Co3AuTi in Cmcm
functional: ML-DFT (r2SCAN)
estimated bandgap energy: 0.00 eV

Sc8NiHf2 in C2/m
functional: ML-DFT (r2SCAN)
modulus of rigidity: 33.3 GPa

monolayer ZrSe2 on RhTe2
functional: ML-r2SCAN+rVV10 with HSE06 band edges
remark: this method failed a lab check
electron barrier height: 0.27 eV

amorphous Ge89Y11 oxynitride with 9% N
functional: ML-DFT (r2SCAN)
remark: a learned potential made the glass
energy of formation (E_form): -2.10 eV atom⁻¹

amorphous Si0.47Al0.44P0.09O1.82
functional: ML-r2SCAN+rVV10
remark: a learned potential made the glass
formation energy relative to the pure elements: -2.98 eV atom⁻¹

Zn in Mo at 400 K
functional: ML-DFT (r2SCAN)
free energy of solute segregation to grain boundaries: -0.57 eV

amorphous Ge0.33As0.63Te0.04
functional: ML-hybrid DFT (HSE06)
remark: a learned potential made the glass
estimated band gap excluding tail states: 1.53 eV

Zn2GeSiAs4 in I-4, Ge and Si on each other's sites, charge: 0
functional: ML-DFT (r2SCAN)
E_f (close antisite pair): 0.00 eV

Co5Hg4CaAs3 in P-43m
functional: ML-r2SCAN+rVV10
estimated bandgap energy: 0.00 eV

Sr3Pd2Al4 in C2/m
functional: ML-DFT (r2SCAN)
formation energy: -0.50 eV atom⁻¹

C2/m CuAl(10-1) on Fm-3m CaF2(110), fit 3
functional: ML-r2SCAN+rVV10
remark: this method failed a lab check
work of separation (WoS): 0.85 J/m^2

Ti3InN(100)/Ge(100) interface
functional: ML-r2SCAN+rVV10
remark: this method failed a lab check
work of separation (WoS): 2.68 J/m^2

In7AlP8 in F-43m, at 300 K
functional: ML-DFT (r2SCAN)
κ_lat without phonon-isotope scattering: 37 W/m-K

SnMg7Te8 in R3m, Mg and Sn on each other's sites, charge: 0
functional: ML-r2SCAN+rVV10
E_f (close antisite pair): -0.28 eV

LuSn2 in P6/mmm, (20-21) surface plane
functional: ML-DFT (r2SCAN)
specific surface energy: 0.62 J/m^2

amorphous Ga0.18Sb0.44S0.38
functional: ML-r2SCAN+rVV10
remark: a learned potential made the glass
Young's modulus of elasticity: 34.3 GPa